compound & symmetry & system & theory & result \\
\hline
Cd$_{2}$SrBaO$_{4}$ & P-4m2 & evaluated at temperature T = 300 K & ML-r²SCAN & 100 × κ$_{C}$/(κ$_{P}$ + κ$_{C}$) 8.6 \\
CdMgNa$_{4}$Br$_{8}$ & P2/m & - & ML-r2SCAN+rVV10 & cohesive energy E$_{c}$ including the spin-orbit interaction 2.92 eV/atom \\
Ir9Cu2Mn & P4/mmm & - & ML-r²SCAN & reflectance (λ = 650 nm) 74.8 % \\
Ga$_{2}$Rh$_{3}$Mg$_{3}$Ge & P-62m & - & ML-r²SCAN & imaginary dielectric function ε$_{2}$ (interband only) at 2 eV 16.5 \\